Estimated by a model fitted to DFT

ML-predicted hybrid DFT (HSE06) predicts that the copper interstitial paired with lanthanum incorporated on the hafnium sublattice in o-hafnium dioxide in Pca2_1 has a binding energy of the complex for La_Hf[1−] + Cu_i[2+] → (La_Hf-Cu_i)[1+] (energy released on pairing) of 0.52 eV.
surrogate hybrid DFT (HSE06) gives the fluorine interstitial paired with niobium incorporated on the carbon sublattice in 4H-carborundum in P6_3mc a binding energy of the complex for Nb_C[1+] + F_i[1−] → (Nb_C-F_i)[0] (energy released on pairing) of 1.34 eV.
ML-hybrid DFT (HSE06) predicts that the lithium interstitial paired with chlorine incorporated on the oxygen sublattice in θ-aluminium oxide in C2/m has a binding energy of the complex for Fermi energy at mid-gap (energy released on pairing) of -0.4 eV.
ML-estimated hybrid DFT (HSE06) gives Cd on Zr's site next to Ti on Zr's site in monoclinic ZrO2 in P21/c a binding energy of the complex for Cd_Zr[1−] + Ti_Zr[0] → (Cd_Zr-Ti_Zr)[1−] (energy released on pairing) of 0.31 eV.
ML-estimated hybrid DFT (HSE06) predicts that an oxygen vacancy paired with molybdenum incorporated on the gallium sublattice in beta-gallia has a binding energy of the complex for neutral defects (energy released on pairing) of 0.4 eV.
ML-estimated hybrid DFT (HSE06) gives the potassium interstitial paired with calcium incorporated on the silicon sublattice in orthorhombic Si2N2O (disilicon dinitride oxide) in Cmc2_1 a binding energy of the complex for Fermi energy at the valence band edge (energy released on pairing) of 0.4 eV.
estimated hybrid DFT (HSE06) predicts that yttrium incorporated on the gallium sublattice paired with manganese incorporated on the gallium sublattice in GaN (gallium mononitride) has a binding energy of the complex for Mn_Ga[1−] + Y_Ga[0] → (Mn_Ga-Y_Ga)[1−] (energy released on pairing) of 0.08 eV.
ML-hybrid DFT (HSE06) gives nitrogen incorporated on the oxygen sublattice paired with copper incorporated on the silicon sublattice in alpha-quartz silicon(IV) oxide in P3_221 a binding energy of the complex for Fermi energy at the valence band edge (energy released on pairing) of 4.21 eV.
ML-predicted hybrid DFT (HSE06) gives the copper interstitial paired with beryllium incorporated on the boron sublattice in cubic BN (boron nitride) in F-43m a binding energy of the complex for Be_B[1−] + Cu_i[1+] → (Be_B-Cu_i)[0] (energy released on pairing) of 1.37 eV.
estimated hybrid DFT (HSE06) predicts that substitutional germanium paired with substitutional silver in Si (elemental silicon) has a binding energy of the complex for neutral defects (energy released on pairing) of 0.11 eV.
surrogate hybrid DFT (HSE06) predicts that strontium incorporated on the beryllium sublattice paired with cadmium incorporated on the beryllium sublattice in wurtzite beryllium monoxide has a binding energy of the complex for Cd_Be[2−] + Sr_Be[0] → (Cd_Be-Sr_Be)[2−] (energy released on pairing) of 0.78 eV.
ML-predicted hybrid DFT (HSE06) gives Fe on Al's site next to Li on Al's site in wurtzite AlN in P63mc a binding energy of the complex for Fermi energy at the conduction band edge (energy released on pairing) of -1.01 eV.
ML-hybrid DFT (HSE06) gives zinc incorporated on the tin sublattice paired with boron incorporated on the tin sublattice in rutile tin(IV) oxide a binding energy of the complex for B_Sn[1−] + Zn_Sn[1−] → (B_Sn-Zn_Sn)[2−] (energy released on pairing) of 0.42 eV.
surrogate hybrid DFT (HSE06) predicts that titanium incorporated on the gallium sublattice paired with a gallium antisite on the arsenic site in GaAs (gallium monoarsenide) has a binding energy of the complex for Ga_As[1−] + Ti_Ga[1+] → (Ga_As-Ti_Ga)[0] (energy released on pairing) of 0.81 eV.
estimated hybrid DFT (HSE06) predicts that the sodium interstitial paired with gallium incorporated on the boron sublattice in c-boron monoarsenide has a binding energy of the complex for Fermi energy at the conduction band edge (energy released on pairing) of 0.16 eV.
surrogate hybrid DFT (HSE06) predicts that Y on In's site next to Zr on In's site in bixbyite In2O3 in Ia-3 has a binding energy of the complex for neutral defects (energy released on pairing) of 0.07 eV.
ML-predicted hybrid DFT (HSE06) predicts that the chlorine interstitial paired with sulfur incorporated on the selenium sublattice in ZnSe (zinc monoselenide) has a binding energy of the complex for Fermi energy at the conduction band edge (energy released on pairing) of 0.24 eV.
ML-estimated hybrid DFT (HSE06) gives silicon incorporated on the hafnium sublattice paired with carbon incorporated on the hafnium sublattice in monoclinic HfZrO4 (hafnium zirconate) in Pc (chemically ordered alloy) a binding energy of the complex for C_Hf[4−] + Si_Hf[2−] → (C_Hf-Si_Hf)[6−] (energy released on pairing) of 0.15 eV.